Surrogate-model predictions

Within ML-r2SCAN+rVV10, R-3m Bi3Se4(0001) on P63/mmc MoTe2(0001) (remark: this method failed a lab check: work of separation) is found to have a separation work of 0.24 J m-2. Within ML-r2SCAN+rVV10, orthorhombic IrSi(010) grown on cubic TiC(100) is found to have a separation work of 2.74 J m-2. Within ML-r2SCAN+rVV10, C2/m Ta2Te3(20-1) on I-42d CuInSe2(110) (remark: this method failed a lab check: work of separation) is found to have a separation work of 0.24 J m-2. Within ML-r2SCAN+rVV10, tetragonal Nb5Si3(100) grown on WC-type MoP(10-10) is found to have a separation work of 3.64 J m-2. Within ML-r2SCAN+rVV10, the N-terminated Ti3AlN(111)–Sn(100) interface (remark: this method has passed no lab check, and failed one on pairs that react) is found to have an ideal work of separation (W_sep) of 1.55 J m-2. Within ML-r2SCAN+rVV10, δ-Ni2Si(001) grown on trigonal MgBe2N2(0001) (remark: this method failed a lab check: work of separation) is found to have a separation work of 1.52 J m-2. Within ML-r2SCAN+rVV10, Fddd Sc2Se3(001) on Immm Na2PtO2(011) is found to have a separation work of 0.84 J m-2. trigonal TiSe2(0001) grown on rhombohedral Al2O3(0001) was studied in ML-r2SCAN+rVV10 (remark: this method failed a lab check: work of separation), where its separation work equals 0.45 J m-2. Within ML-r2SCAN+rVV10, P4/nmm ZrSiSe(001) on Fm-3m SrTe(100) (remark: this method failed a lab check: work of separation) is found to have a separation work of 0.33 J m-2. rock-salt LiF(100) grown on tetragonal Ba2CaWO6(110) was studied in ML-r2SCAN+rVV10, where its separation work equals 0.6 J m-2. Within ML-r2SCAN+rVV10, the CoSi(001)–Sr(111) interface (remark: this method has passed no lab check, and failed one on pairs that react) is found to have an ideal work of separation (W_sep) of 2.07 J m-2. Within ML-r2SCAN+rVV10, Fm-3m Ag(100) on Fm-3m LaMg3(111) is found to have a separation work of 1.96 J m-2. rhombohedral CdCN2(01-12) grown on monoclinic Sb2AsS2(20-1) was studied in ML-r2SCAN+rVV10, where its separation work equals 0.44 J m-2. hexagonal Nb2AlC(0001) grown on rhombohedral BiAlO3(11-20) was studied in ML-r2SCAN+rVV10 (remark: this method failed a lab check: work of separation), where its separation work equals 3.95 J m-2. Within ML-r2SCAN+rVV10, ε-Cu15Si4(110) grown on B1 KI(110) (remark: this method failed a lab check: work of separation) is found to have a separation work of 0.62 J m-2. CoAl(110) on ZrN(110) (rock salt structure) was studied in ML-r2SCAN+rVV10 (remark: this method has passed no lab check, and failed one on pairs that react), where its ideal work of separation (W_sep) equals 3.23 J m-2.